Rough figures, taken from calculations and perturbed at random

Q: What does approximate HSE06 give for a nearest-neighbor pair of silicon substituting for hafnium and a carbon atom occupying an oxygen site in polar orthorhombic HfO2 (remark: the host may rearrange around C_O–Si_Hf(+6); C_O–Si_Hf(+6) may not be converged)?
A: The location of ε(+6/+4) above the valence band edge is 2.25 eV.

Task: estimate the approximate HSE06 result for the Hf_Al-V_Al complex in corundum (Al2O3).
Answer: transition level for +2/+1 relative to the VBM 0.57 eV